These calculated values have been blurred a little, so none is exact

Compound & System & Functional & Remark & Ε(+8/+6) above the valence band maximum [eV] \\
\hline
monoclinic HfO2 & S atom occupying an O site & approximate HSE06 & S_O(+8) may not be converged; the host may rearrange around S_O(+6); S_O(+6) may not be converged & 0.76 \\